Estimates, from a fitted model

Columns: ML-estimated formation enthalpy [eV/atom]; ML-estimated volume per atom [Å³/atom]; ML-estimated hardness [GPa]; ML-estimated thermal conductivity [W/(cm K)]; ML-estimated linear thermal expansion coefficient [10⁻⁶ K⁻¹]
rhombohedral SiAgNO (space group R3m) -1.30 13.01 7.6 0.036 6.7
Ti3Co2O8 -2.69 10.76 8.0 0.033 9
Cs2Se -1.32 44.1 0.401 0.0078 35
Br2O5 (bromine(V) oxide) 0.03 15.94 1.58 0.022 44
FeBi 0.14 20.6 2.18 0.074 17
Ru0.3Re0.7O3 -1.47 16.03 4.87 0.036 15
PrTmO3 -3.85 14.48 7.5 0.021 9
ZnH2 (zinc dihydride) 0.04 11.14 1.77 0.050 23
ZnBr -0.95 27.4 0.51 0.032 31
Rb2O7Te2 -1.47 15.79 3.77 0.024 16
Si0.9Sn0.1 -0.01 21.2 8.1 0.22 3.5
Ni2Rh3 0.01 12.78 1.49 0.8 10
Cs2RbNdI6 -1.74 50.5 0.52 0.0042 35
BiSe0.27S0.73I -0.39 30.5 0.77 0.0062 22
Fe0.9Ba0.1S0.89 -0.72 17.53 3.03 0.021 15
Ag3Zr -0.10 18.08 2.15 0.46 14
tetragonal Mn6N4.59Li0.81 (space group I4/mmm) -0.52 10.46 8.7 0.14 13
Li2ReF6 -2.70 11.11 2.49 0.021 24
Rb6Ta3Cl19 -1.95 28.5 0.99 0.0062 36
K2SnF6 (dipotassium hexafluorostannate) -2.98 15.23 1.02 0.026 29
Na2WS4 -0.93 24.4 1.17 0.014 28
In2NiO4 -1.71 12.01 8.3 0.071 9
NaFe 0.28 22.5 1.03 0.19 33
Co3Cd 0.10 13.15 2.52 0.34 15